Estimated by a model fitted to DFT

surrogate r2SCAN+rVV10 predicts that GeO2(100) (P42/mnm) with an Al(111) (Fm-3m) overlayer (remark: this method failed a lab check: work of separation) has a separation work of 1.7 J m⁻².

surrogate r2SCAN+rVV10 gives Cu2SiS3(010) (Cc) with a ZrB12(110) (Fm-3m) overlayer (remark: this method failed a lab check: work of separation) a separation work of 2.3 J m⁻².

surrogate r2SCAN+rVV10 predicts that IrAs3(100) (Im-3) with a MgSiAs2(101) (I-42d) overlayer has a separation work of 1.3 J m⁻².

surrogate r2SCAN+rVV10 gives TiSi2(001) (Cmcm) with a Ti2AlN(10-10) (P63/mmc) overlayer a separation work of 1.9 J m⁻².

surrogate r2SCAN+rVV10 gives Sr(001) bonded to ZnO(10−10) (wurtzite type) (remark: this method failed a lab check: a work of adhesion's change between two substrates) an ideal work of separation (W_sep) of 1.4 J m⁻².

surrogate r2SCAN+rVV10 predicts that Mo(110) on ZrO2(111) (baddeleyite structure) (remark: this method failed a lab check: a work of adhesion's change between two substrates) has an ideal work of separation (W_sep) of 1.8 J m⁻².

surrogate r2SCAN+rVV10 gives TiO2(110) (P42/mnm) with a NiMnSb(110) (F-43m) overlayer (remark: this method failed a lab check: work of separation) a separation work of 1.2 J m⁻².

surrogate r2SCAN+rVV10 predicts that Cu2CdGeTe4(001) (I-42m) with a RbNdS2(10-14) (R-3m) overlayer has a separation work of 0.6 J m⁻².

surrogate r2SCAN+rVV10 predicts that Ni(001) bonded to HfC(001) (rock salt type) (remark: this method has passed no lab check, and failed one on pairs that react) has an ideal work of separation (W_sep) of 3.3 J m⁻².

surrogate r2SCAN+rVV10 predicts that MgTa2O6(101) (P42/mnm) with a ZrO2(001) (P42/nmc) overlayer has a separation work of 1.5 J m⁻².

surrogate r2SCAN+rVV10 gives CoCr2O4(111) (Fd-3m) with a TaB2(0001) (P6/mmm) overlayer (remark: this method failed a lab check: work of separation) a separation work of 2.8 J m⁻².

surrogate r2SCAN+rVV10 gives CsS(010) (Immm) with a FeAs2(010) (Pnnm) overlayer a separation work of 0.5 J m⁻².

surrogate r2SCAN+rVV10 predicts that Li(110) bonded to TiSi2(111) (C49 structure) (remark: this method has passed no lab check, and failed one on pairs that react) has an ideal work of separation (W_sep) of 1.9 J m⁻².

surrogate r2SCAN+rVV10 gives Tc(0001) (P63/mmc) with a LaSb(100) (Fm-3m) overlayer a separation work of 2.3 J m⁻².

surrogate r2SCAN+rVV10 predicts that Ag3PSe4(110) (Pmn21) with a Sr2Ru3O10(100) (C2/m) overlayer (remark: this method failed a lab check: work of separation) has a separation work of 0.4 J m⁻².

surrogate r2SCAN+rVV10 gives P4/nmm SnO(001) on Cmcm Sr2Ta2O7(010) a separation work of 0.3 J m⁻².

surrogate r2SCAN+rVV10 predicts that InSe(0001) (P63/mmc) with an YSi2(11-20) (P6/mmm) overlayer (remark: this method failed a lab check: work of separation) has a separation work of 0.6 J m⁻².

surrogate r2SCAN+rVV10 predicts that P4/mbm Nb3B2(100) on P63/mmc InGaO3(10-10) (remark: this method failed a lab check: work of separation) has a separation work of 2.8 J m⁻².

surrogate r2SCAN+rVV10 gives Nb5Te4(100) (I4/m) with a Nb3Te(110) (Pm-3n) overlayer a separation work of 2.5 J m⁻².

surrogate r2SCAN+rVV10 predicts that HfIr3(100) (Pm-3m) with a NiSi2(111) (Fm-3m) overlayer has a separation work of 4.8 J m⁻².